Surrogate-model predictions

Compound; Method; Remark; Result
orthorhombic Bi2Al4O9(100)/cubic Rb2Se(110) interface; surrogate r2SCAN+rVV10; -; interface separation energy 0.81 J/m²
Pd(001) on Li2CO3(001); surrogate r2SCAN+rVV10; this method failed a lab check: a work of adhesion's change between two substrates; work of interfacial separation per unit area 0.55 J/m²
Pm-3n Nb3Au(111) on Pmn21 Cu3PSe4(010); surrogate r2SCAN+rVV10; this method failed a lab check: work of separation; interface separation energy 3.15 J/m²
cubic CoSi2(111)/orthorhombic ScGe(111) interface; surrogate r2SCAN+rVV10; -; interface separation energy 2.37 J/m²